Estimates for ideal, clean interfaces

ML-estimated r2SCAN+rVV10 run on cubic La(100) grown on hexagonal BaAg₅(11-21) finished: interface separation energy = 1.8 J m⁻²
ML-estimated r2SCAN+rVV10 run on cubic TaIr₃(100) grown on δ-ZnCl₂(100) (remark: this method failed a lab check: work of separation) finished: interface separation energy = 1.5 J m⁻²
ML-estimated r2SCAN+rVV10 run on Ce(111) on AlF3(01−12) (rhombohedral trifluoride structure) (remark: this method failed a lab check: a work of adhesion's change between two substrates) finished: work of interfacial separation per unit area = 1.1 J m⁻²
ML-estimated r2SCAN+rVV10 run on C15 YRh₂(111) grown on bcc Nb(110) finished: interface separation energy = 3.6 J m⁻²
ML-estimated r2SCAN+rVV10 run on P-3m1 Sb2Te(0001) on R-3m RbSmS2(0001) (remark: this method failed a lab check: work of separation) finished: interface separation energy = 0.2 J m⁻²
ML-estimated r2SCAN+rVV10 run on Co(0001)/Li₂CO₃(001) (remark: this method failed a lab check: a work of adhesion's change between two substrates) finished: work of interfacial separation per unit area = 0.4 J m⁻²
ML-estimated r2SCAN+rVV10 run on HfO₂(011) [Pbca] grown on rhombohedral InF₃(01-12) finished: interface separation energy = 1.4 J m⁻²
ML-estimated r2SCAN+rVV10 run on Cmcm ScGe(001) on P-3m1 CaI2(0001) (remark: this method failed a lab check: work of separation) finished: interface separation energy = 0.3 J m⁻²
ML-estimated r2SCAN+rVV10 run on monoclinic Nb₆C₅(11-1) grown on rock-salt PaN(111) finished: interface separation energy = 4 J m⁻²
ML-estimated r2SCAN+rVV10 run on cubic SrPd₂(100) grown on cubic LaRh₂(100) finished: interface separation energy = 3.4 J m⁻²
ML-estimated r2SCAN+rVV10 run on Ruddlesden-Popper Ba₂ZrS₄(001) grown on cubic MgTe₂(100) finished: interface separation energy = 0.6 J m⁻²
ML-estimated r2SCAN+rVV10 run on CsCl-type NdCd(111) grown on hexagonal MoTe₂(0001) (remark: this method failed a lab check: work of separation) finished: interface separation energy = 1.1 J m⁻²